Estimated by a model fitted to DFT

Within estimated HSE, Cl replacing As adjacent to P replacing As in c-boron arsenide is found to have an Eb (> 0 is attractive) for (Cl_As–P_As)^{0} formed from Cl_As^{0} + P_As^{0} of 0.28 eV.
Within surrogate HSE, Cd on Cu's site next to interstitial Be in Cu2O (space group Pn-3m) is found to have an Eb (> 0 is attractive) for neutral defects of 0.51 eV.